Estimates, from a fitted model

# ML-estimated band gap [eV]; ML-estimated Debye temperature [K]; ML-estimated volume per atom [Å³ per atom]
I4/mmm K3Mn1.98Zn0.02F7 = 6.35 379 15.75
Al$_{2}$CaTe$_{4}$ = 2.08 196 31.2
S$_{8}$TlV$_{4}$ = 0.26 286 18.79
Cu0.8Ag0.2S4Sn2 = 0.90 241 21.7
AgHgPSe$_{4}$ (Pc, no. 7) = 1.74 164 24.7
Al$_{0.7}$Ga$_{0.3}$P = 2.44 491 20.4
Ce2BaTe4 = 1.36 175 35.4
AgLa$_{3}$S$_{7}$Sn = 2.41 263 23.6
Fe$_{2}$MnO$_{9}$Sr$_{2}$Te = 1.93 441 12.37
Y$_{0.89}$In$_{1.11}$O$_{3}$ = 3.66 449 13.88
Si$_{0.7}$Sn$_{0.3}$ (Fd$\bar{3}$m, no. 227) = 0.78 399 23.7
Cd$_{2}$HgSe$_{4}$Zn = 1.15 186 26.7
Dy$_{3}$InMg$_{18}$S$_{9}$Se$_{15}$ = 2.93 306 22.3
AlKO$_{6}$Te$_{2}$ = 4.29 311 15.32
In0.44Ga1.56HgSe4 = 1.87 197 25.9
Zn2Ge = 0.71 321 17.98
Br$_{4}$H$_{2}$O$_{14}$Te (C2/c, no. 15) = 3.93 224 14.38
F$_{2}$Mn$_{4}$O$_{9}$Sr$_{2}$ = 1.62 459 11.83
K$_{2}$P$_{2}$S$_{6}$Sn = 2.62 199 25.9
Ga$_{5}$Mg$_{4}$RbS$_{12}$ = 3.40 292 22.2
TiSO = 1.18 435 14.86
Cu$_{2}$P$_{0.8}$Tl$_{0.2}$Se$_{4}$ = 1.17 193 22.4
YbPPtSe2 = 0.80 199 21.1
AgNa$_{2}$Se$_{4}$V = 1.33 151 26.1
AlAsCdS (R3m, no. 160) = 2.21 283 23.4
P63/mmc CaV0.03Co0.97O3 = 0.82 495 10.79
CeCo₂H₇Pd = 1.28 382 8.34
Cs$_{2}$NaNbS$_{4}$ = 3.09 160 32.6
SrLu$_{2}$Te$_{0.08}$Se$_{3.92}$ = 2.20 221 26.6
AsGa$_{0.61}$In$_{0.39}$ = 0.88 286 24.6
SnAs2Se6 = 1.36 174 26.3
Ba$_{2}$NiO$_{10}$Si$_{2}$Te = 3.65 414 13.71